CaSSe (Cc) (T/K = 300) was studied in ML-r2SCAN+rVV10, where its coherences' conductivity κ_C as a percentage of total lattice thermal conductivity equals 10.